According to ML-r2SCAN with HSE06's shift, Si–Al–Y–O–N glass (25.9 at.% Si, 13.3 at.% Al, 1.2 at.% Y, 31.6 at.% O and 28 at.% N) (remark: a learned potential made the glass; this method failed a lab check) has a predicted Tauc gap energy ET of 5.07 eV.
According to ML-DD-RSH-CAM with spin-orbit coupling, Ba2GeSiP4 [No. 70] has a predicted Eg of 1.42 eV.
At the ML-r2SCAN+rVV10 level, monolayer BiOCl on TaC(100) shows a Wad (unrelaxed) of 0.48 J/m2.
At the ML-r²SCAN level, LiScSeS [R3m] shows a high-frequency dielectric constant ε∞ (r2SCAN) of 6.66.